A fitted model's guesses for materials that may not exist (not simulated directly)

crystal  method  remark  formation energy [eV/atom]
glassy Si15.8La9.7Ta8.1O66.4  ML-DFT-r2SCAN  a learned potential made the glass  -3.18
glassy Si24.8Ti5.1Al4.1O66  ML-DFT-r2SCAN  a learned potential made the glass  -2.96
glassy Si20La11.9Sr5.2O63  ML-DFT-r2SCAN  a learned potential made the glass  -3.28
amorphous Ti40Sr34Si21Mg5 oxide  ML-DFT-r2SCAN  a learned potential made the glass  -3.18